{"formula": "BaZn2ZrTaN5", "sg": "Cc", "xc": "ML-HSE06", "total (electronic + ionic) dielectric constant": 15.2}